These calculated values have been blurred a little, so none is exact.

If you need the φ_Bp for Sn4As3 on top of AlGaN2(000-1) (remark: this method failed its lab check), approximate r2SCAN with HSE06 band edges gives about 3.0 eV.
The φ_Bp that approximate r2SCAN with HSE06 band edges assigns to Tm on AlGaAs2(110) (remark: this method failed a lab check: a barrier's change between two contacts on one III–V crystal; this method failed a lab check: a barrier's change between two nitrides or other such compounds on Si or Ge; 4f levels left out) is 0.92 eV.
What does approximate r2SCAN with HSE06 band edges give for the φ_Bp of Gd3Si5 on top of Si(001), with W segregation (remark: this method failed its lab check; 4f levels left out)? 0.92 eV.
In approximate r2SCAN+rVV10 with HSE06 band edges, the φ_Bp associated with Fm-3m YSb(100) on P21 HfZrO4(001) [ferroelectric hafnia (100)] (remark: this method failed a lab check: a barrier's change between two metals on one substrate) is 4.54 eV.
Going by approximate r2SCAN with HSE06 band edges, the φ_Bp for LaPt5 on top of c-BN(001) (remark: this method failed its lab check) should be 1.32 eV.
The approximate r2SCAN with HSE06 band edges prediction for the φ_Bp of VPt2 on top of 3C-SiC(110) (remark: this method failed its lab check) is 1.45 eV.
This section concerns I4/mmm Mn2Au(001) on P4/nmm WO3(001) (remark: this method failed a lab check: a barrier's change between two metals on one substrate), whose φ_Bp in approximate r2SCAN+rVV10 with HSE06 band edges is 2.1 eV.
Next is a cubic ScAl3(111)/tetragonal CsAgO(101) Schottky contact (remark: this method failed a lab check: a barrier's change between two metals on one substrate), where approximate r2SCAN+rVV10 with HSE06 band edges puts the φ_Bp at 2.65 eV.
